Wherever a method is named below, the value is a machine-learned estimate of what it would give, not a calculation or measurement. Some random noise has been added.

ML-estimated r2SCAN | substitutional Se at the interface between Pd (fcc) and Ge(001) (remark: an idealized interface) | best-site segregation energy | -2.43 eV
For the minimum segregation energy (interface minus semiconductor interior, at the most favourable site) for a single Pd interstitial at the plane of contact between Ni2Ga3 and Si(001) (remark: an idealized interface), the ML-estimated r2SCAN value is about -1.6 eV.
The segregation energy (energy change on moving the dopant from inside the semiconductor to its most stable interface site) that ML-estimated r2SCAN assigns to the Au2Ga/Si(001) interface with Be substituting for Si (remark: an idealized interface) is -1.33 eV.
The minimum segregation energy (interface minus semiconductor interior, at the most favourable site) obtained with ML-estimated r2SCAN for As on a host lattice site at the interface of Ca on Si(001) (remark: an idealized interface) is about -1.6 eV.
The ML-estimated r2SCAN result for the segregation energy (minimum dopant energy over interface sites minus its energy within the semiconductor) of substitutional Sn on the Si site at the plane of contact between TiAl (L10) and Si(111) (remark: an idealized interface) is about -0.06 eV.
Result for substitutional Te at the interface of SiGe(001) with an overlayer of LaTe (remark: an idealized interface), ML-estimated r2SCAN level, segregation energy (dopant energy at the best interface site minus that inside the semiconductor): -2.00 eV.
According to ML-estimated r2SCAN, the segregation energy per dopant atom for interstitial Pt at the buried interface of Sr-covered Si(110) (remark: an idealized interface) equals -2.7 eV.
Here the segregation energy (negative when the best interface site is more stable than a site inside the semiconductor) for the Re/Si(111) heterointerface hosting one Mo atom in an interstitial position (remark: an idealized interface) is given by ML-estimated r2SCAN as -2.1 eV.
For Cu at an interstitial site at the plane of contact between Ni2Si and Ge(111) (remark: an idealized interface), the interface segregation energy (referenced to the dopant inside the semiconductor, negative if the best interface site attracts it) expected from ML-estimated r2SCAN is -1.6 eV.
Q: What is the ML-estimated r2SCAN dopant segregation energy (positive if the dopant prefers the semiconductor interior to every interface site) for an interstitial Li atom at the interface of Si(001) with an overlayer of Co (remark: an idealized interface)? A: -1.1 eV.
If ML-estimated r2SCAN is used for an interstitial O atom where amorphous Hf2La2O7 meets Si(001) (remark: an idealized interface; a learned potential made the glass), the resulting energy of segregation (dopant at the optimal interface site minus dopant in the semiconductor) is -1.1 eV.
ML-estimated r2SCAN puts the dopant segregation energy for the S-on-Si substitution at an interface site in the Ni5Ga3/Si(001) stack (remark: an idealized interface) at -1.2 eV.
At the ML-estimated r2SCAN level, the solute segregation energy (energy with the dopant at its preferred interface site less that with it in the semiconductor) for an extra Li atom between lattice sites at the Si(110) face beneath a layer of GdSi (remark: an idealized interface) is -0.3 eV.
Evaluating the interfacial segregation energy (energy at the preferred interface site, taking the semiconductor interior as zero) for an interstitial Pd atom sitting between the ScCu (relaxed from COD 1523972) film and the Si(001) surface (remark: an idealized interface) with ML-estimated r2SCAN gives about -1.6 eV.
For one Ag atom in an interstitial position at the interface that Si(001) forms with amorphous CaO (remark: an idealized interface; a learned potential made the glass), we find the ML-estimated r2SCAN segregation energy (negative when the best interface site is more stable than a site inside the semiconductor) to be about -1.5 eV.
